Calculated results with some random noise added

Within approximate HSE06 hybrid DFT, the Si_Al-Ti_Al complex in corundum (Al₂O₃) is found to have an ε(1+/0) − E_v of 5.53 eV.